A fitted model's guesses for known or invented materials

According to an ML model of the study of a defect (r²SCAN+rVV10, against HSE06's band edges), interstitial H in AgGaTeSe (I212121) (remark: further charges may be stable) has a ΔE_f of the defect at midgap under optimal growth conditions for its formation of 1.6 eV.

According to ML-r²SCAN+rVV10 with HSE06 band edges, a Na_{i} center in germanium monoxide (GeO) (Pca21, No. 29) (optimal growth conditions for forming the defect) (remark: further charges may be stable) has a ΔH_f (E_F = E_VBM + E_g/2) of 2.2 eV.

According to an ML model of the study of a defect (r²SCAN+rVV10, against HSE06's band edges, with one trapped carrier's self-interaction removed), Mg on Zn's site in Cd2Zn2TeSe3 (C2) (remark: further charges may be stable) has a ΔE_f of the defect at midgap under optimal growth conditions for its formation of 0.1 eV.

According to ML-r²SCAN with HSE06 band edges, an As_{Sb} center in Cu3 Sb4 Y3 (I-43d, No. 220) (optimal growth conditions for forming the defect) (remark: further charges may be stable) has a ΔH_f (E_F = E_VBM + E_g/2) of 0.2 eV.